Surrogate-model predictions

Ge [Fd-3m], P_i^-1, diamond-cubic | ML-r2SCAN | migration enthalpy 0.64 eV
wurtzite AlN [P63mc], Ge on Al's site next to interstitial Be | surrogate HSE06 | complex binding energy for total charge +3 -1.24 eV
ZrO2, +3 state of Ru_int, monoclinic | ML-r2SCAN | long-range migration barrier 3.19 eV
rutile GeO2, Mg replacing a Ge atom paired with N in place of one O atom | ML-estimated HSE06 | binding energy (positive if they attract) (Mg_Ge(0) + N_O(+4) → Mg_Ge–N_O(+4)) 3.59 eV
monoclinic HfO2 [P21/c], single Hf vacancy directly beside interstitial N | surrogate HSE06 | reaction energy gain for v_Hf(-4) + N_i(+1) → v_Hf–N_i(-3) 3.41 eV
MoS2, interstitial Sb [+1], bulk 2H | ML-predicted r2SCAN | diffusion barrier 0.9 eV
bulk hexagonal BN, Lu on B's site next to Sr on B's site | estimated HSE06 | energy lowering upon pairing, Lu_B(-1) + Sr_B(-1) → Lu_B–Sr_B(-2) 0.76 eV
hexagonal La2O3, Ta on the La sublattice adjacent to C substituting for La | ML-HSE06 (remark: shallow levels aren't counted) | thermodynamic +3/-1 level above the valence band 3.82 eV
Cu2O, Cr interstitial [+2], cuprite | ML-predicted HSE06 | activation energy for migration 0.75 eV
bixbyite In2O3 [Ia-3], O at an interstitial site as a nearest neighbour of the Sc_In substitutional defect | ML-estimated HSE06 (remark: shallow levels aren't counted) | transition level above valence band (+2/+1) 0.68 eV
monoclinic Ga2O3, Zr substitutional on Ga neighboring an interstitial vanadium atom | ML-predicted HSE06 | binding energy ((Zr_{Ga}-vanadium_{i})[1+] from Zr_{Ga}[1+] + vanadium_{i}[0], energy released on pairing) 0.16 eV
zinc-blende SiGe [F-43m], interstitial Ni paired with B on the Ge sublattice at nearest-neighbour distance, an ordered alloy | ML-estimated HSE06 | binding energy for B_Ge(-1) + Ni_i(0) → B_Ge–Ni_i(-1) 0.18 eV
TaN [P-6m2], Ga migration by the vacancy mechanism, WC-type, on N's site, paired with a vacancy of N | ML-r2SCAN | hopping barrier for long-range diffusion 4.97 eV
wurtzite ZnO, Te_O-V_Zn complex | estimated HSE06 | energy released by the reaction Te_O(0) + v_Zn(0) → Te_O–v_Zn(0) 3.75 eV
cassiterite (SnO2), nearest-neighbor pair of a H_i interstitial and Li on the Sn site | ML-HSE06 | energy lowering upon pairing, Li_Sn(-2) + H_i(+1) → Li_Sn–H_i(-1) 1.92 eV
SnO, interstitial Ge carrying total charge 0, tetragonal | surrogate r2SCAN | kinetic barrier to long-range diffusion 0.85 eV